Estimated by a model fitted to DFT

| crystal | symmetry | system | method | binding energy E$_b$ (energy released on pairing) for $\mathrm{Sr_{Al}}$[1−] + $\mathrm{Na_{i}}$[1−] → ($\mathrm{Sr_{Al}}$–$\mathrm{Na_{i}}$)[2−] [eV] |
|---|---|---|---|---|
| α-aluminum(III) oxide | R$\bar{3}$c, No. 167 | defect pair of aluminum-site strontium and an interstitial sodium atom | surrogate HSE06 | 0.29 |